Estimates for ideal, clean interfaces

At the estimated r²SCAN+rVV10 level, the lithiophosphate-type Li3PO4(010)–Y(0001) interface (remark: this method failed a lab check: a work of adhesion's change between two substrates) shows a W_sep of 0.78 J/m^2. According to estimated r²SCAN+rVV10, the Fm-3m Cu(100)/Pm-3m RbAu(100) interface (remark: this method failed a lab check: work of separation) has a W_sep of 1.47 J/m^2.